Estimates from a network trained on simulations for materials that may not exist:

[ML-r2SCAN meta-GGA] ScHfRhPt (No. 216): bulk modulus = 169 GPa
[ML-r2SCAN meta-GGA] K2BiSbS4 (No. 166): static dielectric constant = 72
[ML-r2SCAN+rVV10] TiAl-terminated Ti3AlC(001) with an Os(0001) overlayer (remark: this method failed a lab check): work of separation = 4.5 J/m²
[ML-r2SCAN meta-GGA] (130)-oriented SrZr2Zn2Ga3 surface (No. 63): surface energy = 1.3 J/m²
[ML-r2SCAN+rVV10] Sb (No. 166), Pt in dilute solid solution: heat of solution from its element = 0.1 eV
[ML-r2SCAN+rVV10] BaNb7O9(001) [P4/mmm]/Ge(110) [Fd-3m] junction, lattice match 4 (remark: this method failed a lab check): work of separation = 1.1 J/m²
[ML-PBEsol + SOC] Ni3FeSe4 (No. 215): phonon-limited resistivity at 300 K = 55 μΩ cm
[ML-r2SCAN+rVV10] Al3GaTe3S (P1): hole mass = 0.7 m_e
[ML-r2SCAN meta-GGA] Sr4Ir3NbO12 (No. 166): formation energy = -2.2 eV per atom
[ML-r2SCAN meta-GGA] ZnS2O7 (No. 4): static dielectric constant = 5.7
[ML-r2SCAN meta-GGA] Ca2Zn3V4Ge (P-4m2): plasma frequency = 2.1 eV
[ML-r2SCAN+rVV10] amorphous Ge38Sn35Si27 (remark: a learned potential made the glass): Young's modulus = 72 GPa
[ML-r2SCAN meta-GGA] amorphous MgO-Nb2O5-Ga2O3 (molar ratio 60.1:23.1:16.8) (remark: a learned potential made the glass): static dielectric constant = 15
[ML-r2SCAN+rVV10 with HSE06 band edges] P6/mmm TaB2(0001) on R-3m RbYS2(0001), fit 2 (remark: this method failed a lab check): electron barrier = 3.0 eV
[ML-r2SCAN meta-GGA] Cu4ZrSe4 (No. 7) (remark: without LO-TO splitting): highest zone-center phonon = 279 cm⁻¹
[ML-r2SCAN meta-GGA] Ag2Mg2SeO6 (No. 12): electron effective mass = 0.6 electron masses
[ML-DFT (PBEsol)] (131)-oriented Ag5BiSe6 surface (No. 12): surface energy = 0.4 J/m²
[ML-r2SCAN with HSE06's shift] amorphous SiO2-ZrO2-La2O3 (molar ratio 52:32.4:15.6) (remark: a learned potential made the glass; this method failed a lab check): predicted Tauc gap = 5.8 eV
[ML-RPBE] SrMgPd (Pnma), (011) surface: adsorption energy of N by RPBE = 0.1 eV
[ML-r2SCAN meta-GGA] Ta4Nb5Rh (No. 123): formation energy = -0.1 eV per atom
[an ML model of a dielectric-dependent hybrid + SOC] CaSnO3/SrHf0.25Zr0.75O3, (001) orientation, at the in-plane lattice constant of Ba0.5Pb0.5TiO3 (remark: this method failed a lab check): electron barrier from the first layer into the second = 1.4 eV
[ML-r2SCAN and r2SCAN+rVV10] AgGaSnTe4 (No. 82): electronic permittivity = 11
[ML-r2SCAN meta-GGA] Mg4Ti3N6 (R3), neutral N vacancy, N-rich: formation energy = 3.4 eV
[ML-r2SCAN meta-GGA] Ca5Sn4 (C2/m), (001) surface: work function = 3.4 eV
[ML-r2SCAN+rVV10] SrCa3Mn4Cu4Te12 (Cmm2) (remark: without LO-TO splitting): highest zone-center phonon = 224 cm⁻¹
[ML-r2SCAN with HSE06's shift] amorphous HfO2-GeO2-Nb2O5-SiO2 (molar ratio 51.9:34.3:10.5:3.3) (remark: a learned potential made the glass; this method failed a lab check): predicted Tauc gap = 4.6 eV
[an ML model of a dielectric-dependent hybrid + SOC] SrSn0.25Hf0.75O3/SrTiO3, (001) orientation, at the in-plane lattice constant of PrScO3 (remark: this method failed a lab check): hole barrier from the first layer into the second = -0.9 eV
[ML-r2SCAN+rVV10] amorphous Ag56Mg29Al15 oxide (remark: a learned potential made the glass): density = 5.6 g/cm³
[ML-r2SCAN+rVV10] amorphous ZnO-WO3-SiO2-GeO2 (molar ratio 63:22:7:8) (remark: a learned potential made the glass): Young's modulus = 66 GPa
[ML-r2SCAN with HSE06's shift] amorphous C72Al21Ba7 oxynitride with 58% N (remark: a learned potential made the glass; this method failed a lab check): predicted Tauc gap = 4.1 eV
[ML-r2SCAN meta-GGA] LiSr4CeZn4P7 (No. 160): formation energy = -1.1 eV per atom
[ML-r2SCAN meta-GGA] Ni12SiSb3 (P4/mmm), (112) surface: work function = 4.7 eV